Within ML-HSE06, Na2ZnAs2S6 (Fdd2, orthorhombic) is found to have an electronic contribution to the dielectric constant of 4.34. the Ti (0001)–1L-MoSe2 interface was studied in ML-r2SCAN+rVV10, where its unrelaxed work of adhesion equals 1.97 J/m2.